Crystal & Space group & Theory & Estimated band gap [eV] \\
\hline
SrY$_3$HfN$_5$ & P3m1 & ML-HSE06 & 1.20 \\
Cu$_2$O$_2$(AsO$_4$) & P2$_1$2$_1$2$_1$ & ML-HSE06 & 1.83 \\
In$_2$SnSe$_5$ & P$\bar{1}$ & ML-HSE06 & 0.99 \\
La$_8$BeZn$_7$Te$_8$As$_8$ & P$\bar{3}$m1 & ML-G0W0 with spin-orbit coupling & 1.00 \\
BeIn$_6$As$_4$Se$_4$ & C2/c & ML-HSE06 & 1.07 \\
K2Rb6AlTl4Fe3S16 & P-1 & ML-HSE06 & 2.06 \\
sodium zinc orthosilicate & I$\bar{4}$ & ML-HSE06 with spin-orbit coupling & 5.25 \\
(CH4)8(CSe2) & I4/mmm & ML-HSE06 & 4.34 \\
AcBi$_3$O$_6$ & R3 & ML-HSE06 & 3.37 \\
La$_2$P$_3$N$_7$ & C2/c & ML-HSE06 & 4.06 \\
KBa3Si5B7O24 & P3 & ML-HSE06 & 7.07 \\
Ga$_4$C$_3$ & C2/m & ML-HSE06 & 0.92 \\
Sr2CaPdTa6 & Fm-3m & ML-HSE06 & 0.00 \\
Cs$_7$KPd$_4$I$_{24}$ & Fmm2 & ML-HSEsol & 0.97 \\
Hf2Pd2InBi & I-42d & ML-HSE06 & 0.43 \\
Rb3Sc2CoPo6 & Pmma & ML-HSE06 & 0.66 \\
BiPtN & C2/m & ML-HSE06 & 0.00 \\
SrHg$_3$Sb$_4$S$_8$F$_4$ & P1 & ML-DD-r2SCANH with spin-orbit coupling & 2.60 \\
Tc$_3$MgGe$_2$Si$_3$ & Pmmn & ML-HSEsol & 0.12 \\
Mg4In15Sn3Ge2Pd10 & P4/mmm & ML-HSE06 & 0.00 \\
Cs$_3$Cd$_2$F$_7$ & I4/mmm & ML-HSE06 & 5.84 \\
NaEuCu$_2$F$_8$ & I422 & ML-HSE06 & 4.09 \\
Na2Li2P2S6 & C2/m & ML-HSE06 & 3.67 \\
NbGe$_{15}$B$_8$P$_8$ & C2 & ML-HSE06 & 0.69 \\
Ca$_4$PPdAuN & Cmmm & ML-HSE06 & 0.00 \\
Cr$_2$(CO$_3$)(S$_2$O$_3$) & Pnma & ML-HSE06 & 2.96 \\
Ge10H14O3 & P21 & ML-HSE06 & 3.00 \\
ZrTi$_2$SnO$_8$ & Pmm2 & ML-HSE06 & 3.84 \\
Ni4PtCu4Zn & R3m & ML-HSE06+D3 & 0.00 \\
SnGeTe2 & R3m & ML-HSE06+D3 & 0.21 \\
N6H18B10O2 & P-1 & ML-GW (G0W0 from r2SCAN) & 7.93 \\
Rb$_2$Hf$_2$Ag$_4$SbBr$_{20}$ & P$\bar{1}$ & ML-HSE06 & 0.06 \\